Estimated by a model fitted to DFT

We ran estimated r²SCAN+rVV10 on La$_{2}$O$_{2}$S(01$\bar{1}$1) [P$\bar{3}$m1] on top of NaLuS$_{2}$(10$\bar{1}$4) [R$\bar{3}$m] and found that its work of separation is 1.21 J/m². When Ta$_{4}$AlC$_{3}$(0001) [P6$_{3}$/mmc] on top of MoO$_{2}$(010) [P2$_{1}$/c] is calculated with estimated r²SCAN+rVV10, the work of separation is 3.75 J/m². We ran estimated r²SCAN+rVV10 on NiTe₂(0001) [P3̄m1] on a Rb₂PtCl₆(111) [Fm3̄m] substrate (remark: this method failed a lab check: work of separation) and found that its work of separation is 0.31 J/m². We ran estimated r²SCAN+rVV10 on ScGe(010) [Cmcm] on top of MgCl$_{2}$(0001) [P$\bar{3}$m1] (remark: this method failed a lab check: work of separation) and found that its work of separation is 0.25 J/m². When TaAs(001) [I4$_{1}$md] on top of Cs$_{2}$O(0001) [R$\bar{3}$m] is calculated with estimated r²SCAN+rVV10 (remark: this method failed a lab check: work of separation), the work of separation is 0.48 J/m². We ran estimated r²SCAN+rVV10 on YPt$_{3}$(110) [Pm$\bar{3}$m] on top of ScRh$_{3}$(100) [Pm$\bar{3}$m] and found that its work of separation is 4.4 J/m². We ran estimated r²SCAN+rVV10 on MoO$_{2}$(010) [P2$_{1}$/c] on top of Ta$_{2}$N(10$\bar{1}$0) [P$\bar{3}$1m] and found that its work of separation is 3.16 J/m². When AgMg(110)/LiF(110) is calculated with estimated r²SCAN+rVV10 (remark: this method failed a lab check: a work of adhesion's change between two substrates), the work of separation is 0.68 J/m².